Predictions of a model fitted to DFT for possibly hypothetical materials

Within ML-DFT (r2SCAN), an isolated Y solute atom in Cu (copper) is found to have a solution energy E$_{sol}$ (elemental solute reference) of 1.07 eV.

KSiIO$_{6}$ (P312, #149) was studied in ML-DFT (r2SCAN), where its predicted E$_{gap}$ equals 3.69 eV.

Within ML-DFT (r2SCAN), LaTh$_{2}$MnGe$_{3}$ (P4$_{2}$/mcm, #132) is found to have a formation energy of -0.76 eV per atom.

an AlAsSb (Sb content 93.75%)/AlGaSb (Al content 6.25%) heterostructure on In$_{0.125}$Al$_{0.875}$As(001) was studied in ML-HSE06 + SOC (remark: this method failed a lab check), where its valence band offset E$_{v}$(AlAs$_{0.0625}$Sb$_{0.9375}$) − E$_{v}$(Al$_{0.0625}$Ga$_{0.9375}$Sb) equals -0.49 eV.

ZnSbF$_{5}$ (Cc, #9) was studied in ML-DFT (r2SCAN), where its hole mass equals 3.5 mₑ.

AlIrCa$_{2}$ (I4/mmm, #139) was studied in ML-DFT (r2SCAN), where its ħω_p equals 3.78 eV.

a Hg$_{0.375}$Zn$_{0.625}$S$_{0.25}$Te$_{0.75}$/MgS heterostructure on InP(001) was studied in ML-HSE06 + SOC (remark: this method failed a lab check), where its valence band offset E$_{v}$(Hg$_{0.375}$Zn$_{0.625}$S$_{0.25}$Te$_{0.75}$) − E$_{v}$(MgS) equals 2.28 eV.

Within ML-r2SCAN with HSE06's shift, amorphous Al86P14 oxide (remark: a learned potential made the glass; this method failed a lab check) is found to have a predicted Tauc band gap of 5.98 eV.

In0.25Ga0.75As0.6875Sb0.3125/InP on InP(001) was studied in ML-HSE06 + SOC (remark: this method failed a lab check), where its valence band offset E$_{v}$(In$_{0.25}$Ga$_{0.75}$As$_{0.6875}$Sb$_{0.3125}$) − E$_{v}$(InP) equals 0.76 eV.

Cs2PtBr2Cl4 (I4/mmm) was studied in ML-r2SCAN+rVV10, where its hole mass equals 2.38 mₑ.

Cu6GaSn (P-6m2) was studied in ML-DFT (r2SCAN), where its ħω_p equals 7.52 eV.

Cs$_{4}$P$_{2}$O$_{5}$ (Cm, #8) was studied in ML-r2SCAN+rVV10, where its formation energy equals -2.09 eV per atom.

the C2/c Bi$_{2}$Se$_{3}$O$_{10}$ (11$\bar{1}$)/Pm$\bar{3}$m BaSnO$_{3}$ (110) interface was studied in ML-r2SCAN+rVV10 with HSE06 band edges, where its valence band offset E$_{v}$(Bi$_{2}$Se$_{3}$O$_{10}$) − E$_{v}$(BaSnO$_{3}$) equals -0.04 eV.

The (010) surface of AgFeMo2O8 (P2/c) was studied in ML-DFT (r2SCAN), where its ionization potential equals 6.46 eV.

Sn$_{5}$Bi$_{3}$SbAs (P$\bar{6}$m2, #187) was studied in ML-r2SCAN+rVV10, where its ħω_p equals 6.42 eV.

Within ML-DFT (r2SCAN), K in Ta at 750 K is found to have a free energy of grain boundary segregation of -1.73 eV.